Estimated by a model fitted to DFT

1. 4H-SiC, first-neighbour pair formed by Al occupying one Si site and the In_C substitutional defect: estimated HSE06 complex binding energy for total charge -2 -0.74 eV
2. monoclinic ZrO2 [P21/c], Sc-on-Zr substitution immediately neighbouring Sb on the Zr sublattice: ML-HSE06 (remark: shallow levels aren't counted) transition level below conduction band (+1/0) 4.76 eV
3. monoclinic HfO2 [P21/c], B on Hf's site next to F on O's site: estimated HSE06 (remark: shallow levels aren't counted) 0/-1 thermodynamic level (from VBM) 4.99 eV
4. HfZrO4 [Pc], single Ag atom replacing Hf next to La substituting for Zr, an ordered alloy: ML-estimated HSE06 binding energy (positive if they attract) (Ag_Hf(0) + La_Zr(0) → Ag_Hf–La_Zr(0)) 1.01 eV
5. wurtzite GaN, complex of substitutional N on the Ga sublattice and a Sc_Ga substitution: ML-predicted HSE06 binding energy (positive if they attract) (N_Ga(0) + Sc_Ga(0) → N_Ga–Sc_Ga(0)) 0.51 eV
6. α-Al2O3, Ag replacing an Al atom paired with a Ga_Al substitution: ML-predicted HSE06 binding energy for all-neutral constituents 0.12 eV
7. ZrSiO4 [I41/amd], Cu on Si's site next to Li on Si's site: ML-predicted HSE06 (remark: shallow levels aren't counted) -3/-4 ionization level above the VBM 2.89 eV
8. silicon, Ag on Si's site next to Pt on Si's site: surrogate HSE06 energy gain upon Ag_Si(0) + Pt_Si(0) → Ag_Si–Pt_Si(0) 1.54 eV
9. diamond, Pt at a site normally held by C with a single O atom replacing C as its nearest neighbour: ML-HSE06 binding energy of the pair in charge state +2 2.83 eV
10. rutile (TiO2), magnesium atom occupying a titanium site next to a sodium interstitial: ML-estimated HSE06 (remark: shallow levels aren't counted) thermodynamic +1/-1 level above the valence band 0.43 eV
11. rutile GeO2, B in interstitial configuration with charge -1: ML-predicted r2SCAN migration energy 1.84 eV
12. β-Si3N4, nearest-neighbor pair of a hydrogen interstitial and nitrogen substituting for silicon: surrogate HSE06 (remark: shallow levels aren't counted) +1/0 level, VBM-referenced 0.84 eV
13. α-quartz SiO2, nearest-neighbor pair of a Na_i interstitial and Na replacing a Si atom: ML-predicted HSE06 (remark: shallow levels aren't counted) (+2/+1) level measured from the valence band maximum 0.43 eV
14. rock-salt MgO, extra, interstitial Mn atom next to an O atom at an interstitial site: ML-predicted HSE06 charge-conserving binding energy for Mn_i(+2) + O_i(0) → Mn_i–O_i(+2) 0.51 eV
15. ZB GaAs, nearest-neighbour pair of Ga occupying one As site and a single C atom replacing As: surrogate HSE06 binding energy (positive if they attract) (C_As(-1) + Ga_As(0) → C_As–Ga_As(-1)) 0.24 eV